Formula & Space group & Case & Functional & Result \\
\hline
SnInAlTe4 & P-1 & - & ML-r²SCAN & shear modulus μ 9.6 GPa \\
K8Ta2WS12 & P2/m & (121) surface plane & ML-r²SCAN+rVV10 & surface energy per unit area 0.29 J/m² \\
InC2 & P63/mmc & In migration by the vacancy mechanism, path: the easiest & ML-r²SCAN on a learned potential's paths & activation barrier for hopping 0.82 eV \\
Y2WN4 & Pnma & - & ML-r²SCAN, quasi-harmonic to first order & mean linear thermal expansion coefficient at 300 K from r2SCAN 5.6 ppm/°C \\